# ML estimates for possibly hypothetical materials (not first-principles results)

At the ML-r²SCAN level, PtIn2 on top of 6H-SiC(000-1) shows an interfacial energy per unit area (γ_int) of 1.72 J m-2.
At the ML-r²SCAN level, TaNi2 on top of ZnSe(110) shows an interfacial energy per unit area (γ_int) of 1.30 J m-2.
At the ML-r²SCAN level, ScNiGa2 on β-Ga2O3(100) shows an interfacial energy per unit area (γ_int) of -1.74 J m-2.
At the ML-r²SCAN level, Re on top of CdTe(001) shows an interfacial energy per unit area (γ_int) of 1.63 J m-2.
According to ML-r²SCAN, Mo3Ga on 4H-SiC(0001) has an interfacial energy per unit area (γ_int) of 2.18 J m-2.
At the ML-r²SCAN level, Ti5Sn3 on top of GaSb(001) shows an interfacial energy per unit area (γ_int) of 0.30 J m-2.
According to ML-r²SCAN, TiFe2Ga on top of InGaP2(001) has an interfacial energy per unit area (γ_int) of 0.35 J m-2.
At the ML-r²SCAN level, HfSn on top of CdSe(0001) shows an interfacial energy per unit area (γ_int) of -0.30 J m-2.
At the ML-r²SCAN level, NbRh on top of BP(110) shows an interfacial energy per unit area (γ_int) of 1.13 J m-2.
At the ML-r²SCAN level, RhPb2 on top of diamond(111) shows an interfacial energy per unit area (γ_int) of 3.87 J m-2.
According to ML-r²SCAN, CoGa on top of AlSb(001) has an interfacial energy per unit area (γ_int) of 0.71 J m-2.
According to ML-r²SCAN, Hf5Ga3 on top of ZnTe(110) has an interfacial energy per unit area (γ_int) of 0.55 J m-2.
According to ML-r²SCAN, RuAl on Ge(111) has an interfacial energy per unit area (γ_int) of 0.86 J m-2.
According to ML-r²SCAN, AuIn2 on top of AlGaN2(10-10) has an interfacial energy per unit area (γ_int) of 1.78 J m-2.
According to ML-r²SCAN, LuSi on top of CdZnTe2(001) has an interfacial energy per unit area (γ_int) of 0.02 J m-2.
According to ML-r²SCAN, Bi on top of c-BN(110) has an interfacial energy per unit area (γ_int) of 3.42 J m-2.
According to ML-r²SCAN, Fe on top of β-Ga2O3(100) has an interfacial energy per unit area (γ_int) of 3.57 J m-2.
According to ML-r²SCAN, ScSe on top of β-Ga2O3(001) has an interfacial energy per unit area (γ_int) of -3.00 J m-2.
According to ML-r²SCAN, YIr2 on top of Si(111) has an interfacial energy per unit area (γ_int) of -0.34 J m-2.
According to ML-r²SCAN, TiOs on Ge(110) has an interfacial energy per unit area (γ_int) of 1.15 J m-2.
According to ML-r²SCAN, ReO3 on top of GaN(000-1) has an interfacial energy per unit area (γ_int) of -1.16 J m-2.
At the ML-r²SCAN level, NbIr on top of c-BN(001) shows an interfacial energy per unit area (γ_int) of 3.80 J m-2.
At the ML-r²SCAN level, LaPt5 on Si(001), with segregated Sn shows an interfacial energy per unit area (γ_int) of -0.55 J m-2.
According to ML-r²SCAN, Tl on Ge(001) has an interfacial energy per unit area (γ_int) of 0.69 J m-2.
According to ML-r²SCAN, TaNi3 on top of ZnO(000-1) has an interfacial energy per unit area (γ_int) of 0.53 J m-2.
According to ML-r²SCAN, Ti5Si3 on top of GaN(0001) has an interfacial energy per unit area (γ_int) of 0.38 J m-2.
According to ML-r²SCAN, YGa2 on top of CdSe(000-1) has an interfacial energy per unit area (γ_int) of -0.67 J m-2.
According to ML-r²SCAN, LaPd5 on top of ZnO(000-1) has an interfacial energy per unit area (γ_int) of -0.43 J m-2.
At the ML-r²SCAN level, ZrGa on c-BN(110) shows an interfacial energy per unit area (γ_int) of 2.99 J m-2.
According to ML-r²SCAN, Pd3Pb on top of Si(110), with In segregated at the interface has an interfacial energy per unit area (γ_int) of -0.40 J m-2.
At the ML-r²SCAN level, PdSn on top of Si(001), with La segregated at the interface shows an interfacial energy per unit area (γ_int) of 0.39 J m-2.
According to ML-r²SCAN, TiSi2 on Ga2AsSb(110) has an interfacial energy per unit area (γ_int) of 1.17 J m-2.